Approximate values from a learned model for real and hypothetical materials

Cu2BiO3 (space group I4/mmm) by ML-r2SCAN+rVV10 => modulus of rigidity 32 GPa
Rh6ScAs4 (10-11) surface (space group P-6m2) by ML-RPBE => E_ads of OH (RPBE) -0.7 eV
Ti3FeS6 (space group P-31c) by ML-r2SCAN meta-GGA (remark: without LO-TO splitting) => ω_max(Γ) 377 cm⁻¹
Ge16As25Sb19Te30Se10 glass by ML-r2SCAN+D3 (remark: a learned potential made the glass) => predicted energy gap excluding band tails 1.1 eV
amorphous Hf58Te22Se20 by ML-r2SCAN+rVV10 (remark: a learned potential made the glass) => formation energy per atom -0.7 eV/atom
Au2Pd3Ta (space group R-3m) by ML-r2SCAN meta-GGA => predicted E_gap 0.0 eV
CdZnSi2P4 (space group I-4), Fe on Zn's site by ML-r2SCAN with HSE06 band edges (remark: further charges may be stable) => E(1+/0) - E_VBM 0.3 eV
Al2AuNa (space group Cmcm), point defect Vac_Au^{0}, Au-rich limit by ML-r2SCAN meta-GGA => E_f 2.5 eV
zircon-type HfSiO4 (100) on a chalcopyrite MgGeP2 (100) substrate by ML-r2SCAN+rVV10 with HSE06 band edges => valence band offset (HfSiO4 relative to MgGeP2) -4.1 eV
70.7SiO2-22Al2O3-7.3TiO2 glass (mol%) by ML-r2SCAN+rVV10 (remark: a learned potential made the glass) => formation energy per atom -3.0 eV/atom
PdAgBr3 (001) surface (space group P-1) by ML-r2SCAN+rVV10 => valence band maximum below the vacuum level 6.3 eV
KAsP2O8 (space group Pnma) by ML-r2SCAN meta-GGA => predicted E_gap 4.3 eV